Values estimated by a neural network for possibly hypothetical materials:

Calculations on a Sb-on-Te antisite defect (Sb$_{\mathrm{Te}}$) in ZnAlSbTe (space group R3m, no. 160) with ML-r²SCAN+rVV10 with HSE06 band edges (remark: further charges may be stable) yield an acceptor ionization energy (0/1−) of 0.1 eV.
With ML-HSE06, we obtain for a Zn dopant on a Mg site (Zn$_{\mathrm{Mg}}$) in majindeite (Mg$_{2}$Mo$_{3}$O$_{8}$) (remark: further charges may be stable) an acceptor ionization energy (0/1−) of 3.0 eV.
Calculations on a Ga dopant on a Sc site (Ga$_{\mathrm{Sc}}$) in ScRhO$_{3}$ (space group R32, no. 155) with ML-r2SCAN (remark: further charges may be stable) yield an acceptor ionization energy (0/1−) of 2.8 eV.
Calculations on N on S's site in Cu2HgSiS4 (space group Pmn21) with ML-r²SCAN with HSE06 band edges (remark: further charges may be stable) yield an acceptor ionization energy (0/1−) of 0.5 eV.
With ML-HSE06, we obtain for a Bi dopant on a S site (Bi$_{\mathrm{S}}$) in germanium disulfide (GeS$_{2}$) (space group P2$_{1}$/c, no. 14) (remark: further charges may be stable) an acceptor ionization energy (0/1−) of 2.2 eV.
With ML-r²SCAN with HSE06 band edges, we obtain for a C dopant on a Sb site (C$_{\mathrm{Sb}}$) in antimony(III) sulfate (Sb$_{2}$(SO$_{4}$)$_{3}$) (space group P2$_{1}$/c, no. 14) (remark: further charges may be stable) an acceptor ionization energy (0/1−) of 2.1 eV.
Calculations on a Zn-on-S antisite defect (Zn$_{\mathrm{S}}$) in ordered Mg$_{0.5}$Zn$_{0.5}$S (space group P$\bar{4}$m2, no. 115) with ML-DD-RSH-CAM (remark: further charges may be stable) yield an acceptor ionization energy (0/1−) of 4.1 eV.
Calculations on a vacancy on the Ag sublattice (V$_{\mathrm{Ag}}$) in AgPmSeS (space group Cc, no. 9) with ML-DD-RSH-CAM (remark: further charges may be stable; 4f levels left out) yield an acceptor ionization energy (0/1−) of 0.0 eV.